A fitted model's guesses for known or invented materials:

According to ML-r²SCAN+D3, glassy arsenic-antimony-tellurium (48 at.% As, 10 at.% Sb and 42 at.% Te) (remark: a learned potential made the glass) has a formation energy of 0.1 eV/atom.

At the ML-PBEsol+SOC level, Sc4Mg5Pd2 (space group #10) shows a resistivity at 300 K of 51 μΩ cm.

At the ML-RPBE level, the LiPd5Si (001) surface (space group #123) shows an adsorption energy of N by RPBE of 0.4 eV.

According to ML-DFT (PBEsol), the AgIn (110) surface (space group #63) has a surface energy of 0.7 J/m².

According to ML-r²SCAN+rVV10 with HSE06 band edges, face-centered cubic Pb(111)/orthorhombic As2O5(100) (remark: this method failed a lab check) has an electron barrier of 0.2 eV.

At the ML-HSE06 hybrid DFT level, N10H18Bi2O4Hf (space group #15) shows a predicted band gap of 4.0 eV.

At the ML-r²SCAN+U level, PtFeIn2O6 (space group P31m) shows an energy of formation of -1.5 eV per atom.

According to ML-r²SCAN with HSE06's shift, glassy La-Si-O (cation ratio La:Si = 57:43) (remark: a learned potential made the glass; this method failed a lab check) has a predicted Tauc gap of 6.0 eV.

According to ML-r²SCAN+rVV10, glassy antimony-sulfur (34 at.% Sb and 66 at.% S) (remark: a learned potential made the glass) has a density of 3.8 g/cm³.

According to ML-HSE06 hybrid DFT, interstitial H in Lu2WO6 (space group P212121) (remark: further charges may be stable) has a transition level above valence band (0/-1) of 4.6 eV.

According to ML-r2SCAN meta-GGA, the SrHfTeO6 (110) surface (space group #102) has an ionization potential of 6.3 eV.

At the ML-r²SCAN+rVV10 with HSE06 band edges level, Pca21 ZrO2(100) on Pnma SrCaSn(100) shows a valence offset (film less substrate) of -4.8 eV.